Neither calculated nor measured, every value below is a machine-learned model's estimate of what the named method would find. Some random noise has been added.

The table lists the surrogate r²SCAN+rVV10 relaxed work of separation (cost per unit area of detaching the film, with the impurity on the more favourable face) for an interface holding 6.6e14 atoms/cm² of Si between Os(0001) and ZrO2-ended cubic perovskite-type BaZrO3(001) (remark: this method failed a lab check: a work of adhesion's change between two substrates) as about 1.3 J m⁻².
At the surrogate HSE06 level, the complex binding energy for neutral pair from neutral constituents (isolated defects minus complex) for the Ta interstitial paired with an Al-for-Si substitution in zinc-blende SiGe (long-range-ordered alloy) is 1.6 eV.
According to surrogate r²SCAN, the interfacial segregation energy (energy at the preferred interface site, taking the semiconductor interior as zero) for NiSi2 on Si(110) with the Al_i defect at the interface (remark: an idealized interface) equals -0.8 eV.
Next is the Be2MgV complex in diamond cubic Si (Fd-3m) (remark: all defects neutral), where surrogate HSE06 puts the overall binding energy at 5.10 eV.
For a defect pair in 1L-MoSe2 with an extra Zn atom on the monolayer next to the H adatom, surrogate HSE06 gives the pair stabilization energy (energy saved by combining two neutral defects into a neutral complex) as about 1.88 eV.
Entry for Br on Ge's site next to interstitial N in diamond-cubic Ge (Fd-3m): surrogate HSE06 binding energy (positive if they attract) (between neutral defects) = 1.8 eV.
